These calculated values have been blurred a little, so none is exact

monoclinic HfO2 in P21/c, Ti on Hf's site next to interstitial H; approximate HSE06; ε(0/-2) above the valence band maximum: 4.77 eV